Machine-learning estimates, not calculations

| compound | method | remark | work of separation [J/m²] |
|---|---|---|---|
| ScAlN2(110) [wurtzite (10-10)] with an YP(100) overlayer | ML-predicted r2SCAN+rVV10 | this method failed a lab check: work of separation | 1.18 |
| BaAg2(011) with a RuB2(001) overlayer | ML-predicted r2SCAN+rVV10 | - | 2.16 |
| Sc2Te3(001) with an In(001) overlayer | ML-predicted r2SCAN+rVV10 | this method failed a lab check: work of separation | 0.54 |
| tetragonal BaTiO3(100) with a NbC(100) overlayer | ML-predicted r2SCAN+rVV10 | this method failed a lab check: work of separation | 1.34 |